Surrogate-model predictions

surrogate r2SCAN+rVV10 predicts that a CuAlO2 (01-12) [R-3m]/B6P (10-11) [R-3m] junction has an ideal work of separation of 1.82 J m-2.
surrogate r2SCAN+rVV10 predicts that a SiGe (110) [F-43m]/ScF3 (100) [Pm-3m] junction has an ideal work of separation of 0.95 J m-2.
surrogate r2SCAN+rVV10 gives an AlP (111)A [F-43m]/Dy2O2Te (101) [I4/mmm] junction an ideal work of separation of 1.36 J m-2.
surrogate r2SCAN+rVV10 gives R-3m PdCoO2(01-12) on Imma SiB3(010) (remark: this method failed a lab check: work of separation) an ideal work of separation of 2.34 J m-2.
surrogate r2SCAN+rVV10 gives a Ti2C (111) [Fd-3m]/ZnGa2O4 (111) [Fd-3m] junction (remark: this method failed a lab check: work of separation) an ideal work of separation of 4 J m-2.
surrogate r2SCAN+rVV10 predicts that a TiAlN2 (001) [P4/mmm] [rock salt (100)]/FeAs2 (101) [Pnnm] junction (remark: this method failed a lab check: work of separation) has an ideal work of separation of 2.28 J m-2.
surrogate r2SCAN+rVV10 gives an YPd3 (100) [Pm-3m]/CoB (210) [Pnma] junction an ideal work of separation of 3.8 J m-2.
surrogate r2SCAN+rVV10 predicts that a Ti2Se (100) [Pnnm]/Mg2Sn (110) [Fm-3m] junction (remark: this method failed a lab check: work of separation) has an ideal work of separation of 1.7 J m-2.
surrogate r2SCAN+rVV10 predicts that a TaAs2 (10-1) [C2/m]/CoPt (101) [P4/mmm] junction has an ideal work of separation of 2.44 J m-2.
surrogate r2SCAN+rVV10 predicts that a Nb (100) [Im-3m]/Th (100) [Fm-3m] junction has an ideal work of separation of 2.82 J m-2.
surrogate r2SCAN+rVV10 gives a FeF2 (110) [P42/mnm]/Rb2P3 (111) [Fmmm] junction an ideal work of separation of 0.79 J m-2.
surrogate r2SCAN+rVV10 gives a SiC (110) [F-43m]/AgGaTe2 (101) [I-42d] junction an ideal work of separation of 0.99 J m-2.
surrogate r2SCAN+rVV10 predicts that a TiSi2 (111) [Fddd]/Bi2Al4O9 (010) [Pbam] junction (remark: this method failed a lab check: work of separation) has an ideal work of separation of 0.71 J m-2.
surrogate r2SCAN+rVV10 predicts that a Co (110) [Fm-3m]/RbBr (110) [Fm-3m] junction (remark: this method failed a lab check: work of separation) has an ideal work of separation of 0.43 J m-2.
surrogate r2SCAN+rVV10 gives Mo (110) deposited on LaPO4 (001) (remark: this method failed a lab check: a work of adhesion's change between two substrates) an ideal work of separation of 1.1 J m-2.
surrogate r2SCAN+rVV10 predicts that a Sc2O2S (0001) [P63/mmc]/6H SiC (0001)A junction has an ideal work of separation of 3.9 J m-2.